Q: What does ML-r2SCAN+rVV10 and r2SCAN give for BiSiTe3 (space group R-3)?
A: The polaronic binding energy of a conduction electron is 6 meV.

Q: What does ML-DFT (r2SCAN) give for Sc2V3Mo (space group R-3m)?
A: The maximum Drude plasma frequency is 3.52 eV.